A fitted model's guesses for materials that may not exist (not simulated directly).

formula	symmetry	case	theory	remark	result
ThK2O3	Cmc2_1	-	ML-r²SCANh	without LO-TO splitting	highest optical phonon frequency at Γ 585 cm^-1
1L MoTe2 on a VTe2 electrode	-	-	ML-r²SCAN+rVV10	-	unrelaxed work of adhesion 0.31 J/m^2
WZn2SrN4	I-42m	aluminum replacing zinc	ML-HSE	further charges may be stable	acceptor ionization energy (0/1-) 2.93 eV
amorphous Ge20Sb17S63	-	-	ML-r²SCAN with HSE06's shift	a learned potential made the glass; this method failed a lab check	predicted optical band gap (Tauc) 2.21 eV
Bi3Sc/a-Al2O3 gate stack	-	-	ML-r²SCAN	a learned potential made the glass	unrelaxed W_sep 0.99 J/m^2
1L GaSe on a Fe(110) electrode	-	-	ML-r²SCAN+rVV10 with HSE06 band edges	this method failed a lab check	electron injection barrier 0.85 eV
Ni3Mn	Pm-3m	(111) face	ML-r²SCAN	-	WF 4.75 eV
TcTl2Br4I2	I4/mmm	-	ML-r²SCAN+U+rVV10	-	m_h 1.38 mₑ
amorphous Si0.4B0.36Na0.18La0.06O1.52	-	-	ML-r²SCAN+rVV10	a learned potential made the glass	mass density ρ_m 2.51 g/cc
MgCaSrP2	Cmc2_1	gallium interstitial	an ML model of the study of a defect (r²SCAN+rVV10, against HSE06's band edges)	further charges may be stable	formation energy of the defect with the Fermi level at mid-gap, under growth conditions that favour it 1.80 eV
CaAl4O7(100) [C2/c] deposited on MgO(100) [Fm-3m]	-	-	ML-r²SCAN+rVV10 with HSE06 band edges	-	valence band offset of CaAl4O7 with respect to MgO -0.71 eV
W0.76B0.2Co0.04 glass	-	-	ML-r²SCAN	a learned potential made the glass; the modulus is about 15% above a fully relaxed glass's	elastic modulus (E) 255 GPa
amorphous Ge26Si9S35Te30	-	-	ML-r²SCAN+rVV10	a learned potential made the glass	mass density ρ_m 3.90 g/cc
amorphous Si0.48Mg0.29In0.23O1.59	-	-	ML-r²SCAN+rVV10	a learned potential made the glass	formation energy E_f -2.69 eV/atom
SrZr0.5Hf0.5O3/SrZrO3 heterojunction grown on SrTiO3(001)	-	-	an ML model of a dielectric-dependent hybrid+SOC	this method failed a lab check	valence band offset of SrZr0.5Hf0.5O3 with respect to SrZrO3 0.03 eV
film of Cu(111) on rock salt-type KBr(110)	-	-	ML-r²SCAN+rVV10 with HSE06 band edges	-	electron injection barrier 2.30 eV